Values estimated by a neural network for possibly hypothetical materials:

## UAu2Ge2 (space group P63/mmc)
ML-r2SCAN results
bare plasma frequency ωpl: 2.74 eV

## Zr2Ti4MnC6 (space group I4/m)
ML-r2SCAN results
bare plasma frequency ωpl: 2.41 eV

## BaCa3Mg2 (space group P4/mmm)
ML-r2SCAN results
bare plasma frequency ωpl: 3.41 eV

## Ba4Ca3Zn (space group P4/mmm)
ML-r2SCAN results
bare plasma frequency ωpl: 2.15 eV

## La2AgSn8 (space group P4/mmm)
ML-r2SCAN results
bare plasma frequency ωpl: 4.94 eV

## KCaLu2Tl2Sn2 (space group P4/mmm)
ML-r2SCAN results
bare plasma frequency ωpl: 4.16 eV

## Ca8Pt2Ag (space group Cm)
ML-r2SCAN results
bare plasma frequency ωpl: 2.48 eV

## Ti3V3Sn2 (space group C2/m)
ML-r2SCAN results
bare plasma frequency ωpl: 1.59 eV

## EuLaAgV (space group R3m)
ML-r2SCAN+rVV10 results
bare plasma frequency ωpl: 1.99 eV

## YZr3N (space group Pmn21)
ML-r2SCAN results
bare plasma frequency ωpl: 1.83 eV

## Hf6P2N (space group C2/m)
ML-r2SCAN results
bare plasma frequency ωpl: 3.22 eV

## WAl6Ge (space group Pm-3)
ML-r2SCAN results
bare plasma frequency ωpl: 3.34 eV

## Sc3Mg4Al (space group Immm)
ML-r2SCAN results
bare plasma frequency ωpl: 3.24 eV

## Pd3H2 (space group Immm)
ML-r2SCAN results
bare plasma frequency ωpl: 5.54 eV

## La4MgGe6Pt (space group Pnma)
ML-r2SCAN results
bare plasma frequency ωpl: 2.05 eV

## In2Ni6Rh (space group Imm2)
ML-r2SCAN results
bare plasma frequency ωpl: 3.58 eV

## La10ZrSi6IrRh6 (space group Cmcm)
ML-r2SCAN results
bare plasma frequency ωpl: 1.88 eV

## Mg10In4Co2P3N (space group P4/mmm)
ML-r2SCAN results
bare plasma frequency ωpl: 3.44 eV

## Cr3O5 (space group C2/c)
ML-r2SCAN+U results
bare plasma frequency ωpl: 0.88 eV

## YPd4Ag8 (space group I4/mmm)
ML-r2SCAN results
bare plasma frequency ωpl: 4.90 eV

## Ga3Ge2 (space group P-31m)
ML-r2SCAN results
bare plasma frequency ωpl: 6.31 eV

## TiNb14Mo (space group Cmmm)
ML-r2SCAN results
bare plasma frequency ωpl: 6.21 eV

## Li6Ca9Cu40Te5 (space group R3m)
ML-r2SCAN results
bare plasma frequency ωpl: 2.92 eV

## Sc4Ag3Sn (space group P4/mmm)
ML-r2SCAN results
bare plasma frequency ωpl: 3.54 eV

## Nb3Be3Ga2 (space group Cmcm)
ML-r2SCAN results
bare plasma frequency ωpl: 3.28 eV

## ZnCdMo6Se9 (space group P-6)
ML-r2SCAN, from the Fermi surface results
⟨ħω_p⟩: 1.08 eV

## Cu3Au7 (space group P-31m)
ML-r2SCAN results
bare plasma frequency ωpl: 7.74 eV

## HfPdCuAl (space group F-43m)
ML-r2SCAN results
bare plasma frequency ωpl: 4.25 eV

## Y4Rh2PtSn (space group R-3m)
ML-r2SCAN results
bare plasma frequency ωpl: 3.93 eV

## BaSr2Ga (space group Cmcm)
ML-r2SCAN results
bare plasma frequency ωpl: 1.53 eV

## Sc3PdPt2 (space group P4/mmm)
ML-r2SCAN results
bare plasma frequency ωpl: 6.44 eV

## Ca3Bi2O7 (space group Cmc21)
ML-r2SCAN, from the Fermi surface results
⟨ħω_p⟩: 1.95 eV